Machine-learning estimates for known or invented materials

a-K13Ge15Se72 (at.%) / ML-r²SCAN with HSE06's shift (remark: a learned potential made the glass; this method failed a lab check) / estimated band gap energy by the Tauc method 1.7 eV
a-SiO2–CaO–SrO (48 mol% SiO2, 36 mol% CaO, 16 mol% SrO) / ML-r²SCAN with HSE06's shift (remark: a learned potential made the glass; this method failed a lab check) / estimated band gap energy by the Tauc method 6.1 eV